Surrogate-model predictions

Zn (10-10) grown on YB2 (10-11) / ML-estimated r2SCAN+rVV10 / interfacial work of separation: 2.2 J m⁻²
CoSn2 (101) grown on YPt3 (100) / ML-estimated r2SCAN+rVV10 / interfacial work of separation: 3 J m⁻²
P63/mmc Mg(0001) on P4/mmm CoPt(001) / ML-estimated r2SCAN+rVV10 / interfacial work of separation: 3.4 J m⁻²
Ta (100) grown on tetragonal MoO2 (101) / ML-estimated r2SCAN+rVV10 / interfacial work of separation: 3.9 J m⁻²
V2C (110) grown on GaF3 (10-14) / ML-estimated r2SCAN+rVV10 (remark: this method failed a lab check: work of separation) / interfacial work of separation: 3 J m⁻²
Ti5Si3 (0001) grown on hexagonal Co (0001) / ML-estimated r2SCAN+rVV10 / interfacial work of separation: 4.3 J m⁻²
HgF2 (110) grown on LaSF (101) / ML-estimated r2SCAN+rVV10 / interfacial work of separation: 2 J m⁻²
TiGa3 (112) grown on BeS (110) / ML-estimated r2SCAN+rVV10 (remark: this method failed a lab check: work of separation) / interfacial work of separation: 0.8 J m⁻²
R-3m MgCN2(01-12) on P-3m1 BaMg2Bi2(10-11) / ML-estimated r2SCAN+rVV10 / interfacial work of separation: 0.5 J m⁻²
Fm-3m Pd(110) on Fm-3m YN(100) / ML-estimated r2SCAN+rVV10 (remark: this method failed a lab check: work of separation) / interfacial work of separation: 2.2 J m⁻²
P-43m Cu3NbS4(110) on Pnma YScO3(100) / ML-estimated r2SCAN+rVV10 / interfacial work of separation: 1.1 J m⁻²
Al (001) coating on YAlO3 (001) / ML-estimated r2SCAN+rVV10 (remark: this method failed a lab check: a work of adhesion's change between two substrates) / interfacial work of separation: 1.4 J m⁻²
MgB2 (0001) grown on Gd2BiO2 (101) / ML-estimated r2SCAN+rVV10 / interfacial work of separation: 2.1 J m⁻²
AlF3 (01-12) grown on BaBr2 (100) / ML-estimated r2SCAN+rVV10 / interfacial work of separation: 0.9 J m⁻²
Re (0001) coating on RuO2 (100) / ML-estimated r2SCAN+rVV10 (remark: this method has passed no lab check, and failed one on pairs that react) / interfacial work of separation: 3.7 J m⁻²
Pt (110) grown on Pd7Se2 (001) / ML-estimated r2SCAN+rVV10 / interfacial work of separation: 3.2 J m⁻²
Ru4Si3 (010) grown on TaN (10-10) (P-62m) / ML-estimated r2SCAN+rVV10 / interfacial work of separation: 3.7 J m⁻²
Pmn21 AgCu2PS4(010) on Pnma BiCuS2(001) / ML-estimated r2SCAN+rVV10 / interfacial work of separation: 0.7 J m⁻²
Y (0001) coating on MoSi-terminated Mo3Si (001) / ML-estimated r2SCAN+rVV10 (remark: this method has passed no lab check, and failed one on pairs that react) / interfacial work of separation: 3.2 J m⁻²
P6/mmm La10Si8O3(10-10) on P42/mnm TiO2(101) / ML-estimated r2SCAN+rVV10 (remark: this method failed a lab check: work of separation) / interfacial work of separation: 1.7 J m⁻²
Ti3AlN (100) grown on monoclinic Ga2O3 (100) / ML-estimated r2SCAN+rVV10 (remark: this method failed a lab check: work of separation) / interfacial work of separation: 2.5 J m⁻²
Th (100) grown on FeSi (100) / ML-estimated r2SCAN+rVV10 (remark: this method failed a lab check: work of separation) / interfacial work of separation: 3.8 J m⁻²
Cr3Si (111) grown on HfTe2 (0001) / ML-estimated r2SCAN+rVV10 / interfacial work of separation: 1.5 J m⁻²
Ta4N5 (001) grown on HoRh (100) / ML-estimated r2SCAN+rVV10 / interfacial work of separation: 3.4 J m⁻²
Pd (111) grown on Rb2HgO2 (001) / ML-estimated r2SCAN+rVV10 (remark: this method failed a lab check: work of separation) / interfacial work of separation: 0.4 J m⁻²
Tc (10-10) grown on Ba2ZnBi2 (010) / ML-estimated r2SCAN+rVV10 (remark: this method failed a lab check: work of separation) / interfacial work of separation: 1.6 J m⁻²
Cs (110) grown on ThN (100) / ML-estimated r2SCAN+rVV10 / interfacial work of separation: 0.3 J m⁻²
TiIr3 (110) grown on CdF2 (110) / ML-estimated r2SCAN+rVV10 (remark: this method failed a lab check: work of separation) / interfacial work of separation: 2 J m⁻²
TiNiSn (100) grown on BiInO3 (110) / ML-estimated r2SCAN+rVV10 / interfacial work of separation: 1.9 J m⁻²
Fd-3m TiW(110) [bcc (110)] on Fddd TiGe2(010) / ML-estimated r2SCAN+rVV10 / interfacial work of separation: 3.4 J m⁻²
P-3m1 Sm2O2S(01-11) on R-3m SnSb2Te4(0001) / ML-estimated r2SCAN+rVV10 / interfacial work of separation: 0.3 J m⁻²
Fm-3m ScAs(100) on P-3m1 Sm2O2Se(01-11) / ML-estimated r2SCAN+rVV10 (remark: this method failed a lab check: work of separation) / interfacial work of separation: 1 J m⁻²